Machine-learning estimates, not calculations

{"compound": "Hf (0001) on a CoAl (110) substrate", "method": "ML-estimated r2SCAN+rVV10", "interface separation energy [J/m^2]": 4.39}
{"compound": "K (100) on a cubic C (100) substrate", "method": "ML-estimated r2SCAN+rVV10", "remark": "this method failed a lab check: work of separation", "interface separation energy [J/m^2]": 2.49}
{"compound": "P63/mmc Pr(0001) on P21/c MoO2(100)", "method": "ML-estimated r2SCAN+rVV10", "interface separation energy [J/m^2]": 2.78}
{"compound": "SiO2 (001) [P41212] on a NdPdBi (110) substrate", "method": "ML-estimated r2SCAN+rVV10", "interface separation energy [J/m^2]": 1.78}
{"compound": "Cu (100) on a Ba3GeO (010) substrate", "method": "ML-estimated r2SCAN+rVV10", "remark": "this method failed a lab check: work of separation", "interface separation energy [J/m^2]": 1}
{"compound": "Pm-3m ErMg(110) on P-4m2 HgCdTe2(100) [zincblende (110)]", "method": "ML-estimated r2SCAN+rVV10", "remark": "this method failed a lab check: work of separation", "interface separation energy [J/m^2]": 1.99}
{"compound": "Ba4Sb2O (001) on a rhombohedral Al2O3 (11-23) substrate", "method": "ML-estimated r2SCAN+rVV10", "interface separation energy [J/m^2]": 1.55}
{"compound": "P4/mmm CuAu(001) on R-3c Zr3O(0001)", "method": "ML-estimated r2SCAN+rVV10", "interface separation energy [J/m^2]": 4.02}
{"compound": "YPd3 (111) on a Bi3Se4 (0001) substrate", "method": "ML-estimated r2SCAN+rVV10", "interface separation energy [J/m^2]": 1.57}
{"compound": "Co2Al9 (001) on a CoGe (110) substrate", "method": "ML-estimated r2SCAN+rVV10", "interface separation energy [J/m^2]": 3.58}
{"compound": "Cu (100) on a SiTe2 (0001) substrate", "method": "ML-estimated r2SCAN+rVV10", "interface separation energy [J/m^2]": 1.65}
{"compound": "Al(111) on B-ended ReB2(0001) (rhenium diboride structure)", "method": "ML-estimated r2SCAN+rVV10", "remark": "this method has passed no lab check, and failed one on pairs that react", "work of interfacial separation per unit area [J/m^2]": 1.96}
{"compound": "P42/nmc Nb4O5(201) on P-3m1 SnSe2(0001)", "method": "ML-estimated r2SCAN+rVV10", "remark": "this method failed a lab check: work of separation", "interface separation energy [J/m^2]": 1.58}
{"compound": "Nb3B4 (101) on a TiSb2 (101) substrate", "method": "ML-estimated r2SCAN+rVV10", "interface separation energy [J/m^2]": 2.86}
{"compound": "AgAlS2 (103) on an AlAs (110) substrate", "method": "ML-estimated r2SCAN+rVV10", "interface separation energy [J/m^2]": 1.11}
{"compound": "VN (100) on a TiAl (110) substrate", "method": "ML-estimated r2SCAN+rVV10", "interface separation energy [J/m^2]": 3.14}